According to ML-r²SCAN, a (01-13)-oriented trigonal Ga2InScS6 surface (P31, #144) has a surface formation energy of 0.47 J/m².